Rough figures, taken from calculations and perturbed at random

formula  symmetry  system  functional  3D migration barrier [eV]
BeO  #186  Br interstitial migration, wurtzite, charge state -1  approximate hybrid DFT (HSE06)  2.43
GaAs  #216  Cr interstitial migration, zinc-blende, charge state +1, unpaired electrons: 5  approximate DFT (r2SCAN)  0.35